Estimated by a model fitted to DFT

{"compound": "InGaZnO4", "system": "interstitial Si atoms with charge 0, ordered crystalline", "method": "ML-r2SCAN", "hopping barrier for long-range diffusion [eV]": 0.92}
{"compound": "SrTiO3", "system": "-1 state of the interstitial F atom, tetragonal", "method": "ML-estimated r2SCAN", "migration energy [eV]": 1.01}
{"compound": "Y3Al5O12", "space_group": "Ia-3d", "system": "N on interstitial sites [+1], garnet", "method": "estimated r2SCAN", "rate-limiting migration barrier [eV]": 1.25}
{"compound": "BAs", "space_group": "F-43m", "system": "interstitial La atom in the +3 charge state, zinc-blende", "method": "estimated r2SCAN", "activation energy for migration [eV]": 2.31}
{"compound": "zinc-blende AlAs", "system": "+2 state of interstitial Ca", "method": "ML-predicted r2SCAN", "kinetic barrier to long-range diffusion [eV]": 1.56}
{"compound": "LaAlO3", "system": "-1 state of the N interstitial, rhombohedral", "method": "ML-predicted r2SCAN", "activation energy for migration [eV]": 1.36}
{"compound": "CdTe", "space_group": "F-43m", "system": "Sc migration by the vacancy mechanism, zinc-blende, on Cd's site, paired with a vacancy of Cd, charge -1", "method": "ML-predicted r2SCAN", "migration energy [eV]": 1.21}
{"compound": "SiGe, ordered as zinc blende (the real alloy is random)", "system": "Co interstitial carrying total charge +1", "method": "ML-HSE06", "kinetic barrier to long-range diffusion [eV]": 0.62}
{"compound": "SiC", "system": "interstitial Ti atom, q = 0, 4H", "method": "estimated HSE06", "diffusion barrier [eV]": 2.76}
{"compound": "diamond", "system": "interstitial Ni atoms in charge state +2", "method": "surrogate HSE06", "migration barrier [eV]": 1.05}
{"compound": "HfSiO4", "space_group": "I41/amd", "system": "C_O with a neighbouring V_O [+2], zircon-type", "method": "estimated HSE06", "activation energy for migration [eV]": 2.33}
{"compound": "InP", "system": "K(i) in the +1 charge state, zinc-blende", "method": "ML-r2SCAN", "rate-limiting migration barrier [eV]": 1.17}
{"compound": "ZrO2", "space_group": "P21/c", "system": "interstitial Nb in the +4 charge state, monoclinic", "method": "ML-estimated HSE06", "hopping barrier for long-range diffusion [eV]": 2.31}
{"compound": "bixbyite Y2O3", "system": "Nb_int [+2]", "method": "ML-r2SCAN", "long-range migration barrier [eV]": 2.01}
{"compound": "orthorhombic Si2N2O", "system": "Mn interstitial [+1]", "method": "surrogate r2SCAN", "energy barrier for diffusion (excluding formation) [eV]": 0.35}
{"compound": "AlN", "space_group": "P63mc", "system": "Sb interstitial, q = +3, wurtzite", "method": "ML-estimated r2SCAN", "rate-limiting migration barrier [eV]": 2.13}
{"compound": "ZnS", "system": "Y substituting Zn and migrating via a Zn vacancy in the -1 charge state, zinc-blende", "method": "ML-predicted r2SCAN", "kinetic barrier to long-range diffusion [eV]": 1.58}
{"compound": "SnO2", "system": "Fe_Sn-V_Sn pair with charge 0, rutile", "method": "ML-estimated r2SCAN", "migration barrier [eV]": 3.22}
{"compound": "In2O3", "space_group": "Ia-3", "system": "Ga_int in the +3 charge state, bixbyite", "method": "estimated HSE06", "kinetic barrier to long-range diffusion [eV]": 1.02}
{"compound": "HfZrO4", "space_group": "Pc", "system": "0 state of Ar interstitial, ordered ferroelectric", "method": "surrogate HSE06", "migration energy [eV]": 1.48}
{"compound": "rock-salt MgO", "system": "Nb(Mg) diffusing via V(Mg) in the +1 charge state", "method": "ML-predicted r2SCAN", "migration barrier [eV]": 3.4}
{"compound": "silicon", "system": "-1 state of Nb_Si with a neighbouring V_Si", "method": "ML-predicted r2SCAN", "energy barrier for diffusion (excluding formation) [eV]": 2.08}
{"compound": "SnO", "system": "interstitially diffusing Br [-1], tetragonal", "method": "ML-estimated r2SCAN", "hopping barrier for long-range diffusion [eV]": 0.27}
{"compound": "rhombohedral LiTaO3", "system": "vanadium diffusing interstitially, q=+5", "method": "ML-estimated HSE06", "migration barrier [eV]": 3.18}
{"compound": "GeO2", "space_group": "P42/mnm", "system": "interstitial Cr atoms in the 0 charge state, rutile", "method": "surrogate HSE06", "diffusion barrier [eV]": 0.65}
{"compound": "anatase TiO2", "system": "vacancy-mediated F_O (V_O partner), q = +1", "method": "surrogate r2SCAN", "migration energy [eV]": 2.29}
{"compound": "Al2O3", "system": "substitutional Cd on the Al sublattice diffusing with a Al vacancy in the -4 charge state, θ-phase", "method": "surrogate r2SCAN", "migration barrier [eV]": 2.39}
{"compound": "rock-salt TiC", "system": "substitutional In on the C sublattice diffusing with a C vacancy", "method": "estimated r2SCAN", "long-range migration barrier [eV]": 5.35}
{"compound": "GaAs", "space_group": "F-43m", "system": "vacancy-mediated Ta diffusion, zinc-blende, on Ga's site, paired with a vacancy of Ga, charge -1", "method": "ML-HSE06", "kinetic barrier to long-range diffusion [eV]": 2.03}
{"compound": "YF3", "space_group": "Pnma", "system": "interstitial cadmium diffusion, orthorhombic, charge +2", "method": "estimated HSE06", "diffusion barrier [eV]": 1.48}
{"compound": "fcc Al", "system": "substitutional Te on the Al sublattice diffusing with a Al vacancy", "method": "surrogate r2SCAN", "migration barrier [eV]": 0.92}
{"compound": "YOF", "space_group": "R-3m", "system": "diffusing Si interstitials in the +2 charge state, rhombohedral", "method": "ML-predicted r2SCAN", "kinetic barrier to long-range diffusion [eV]": 1.74}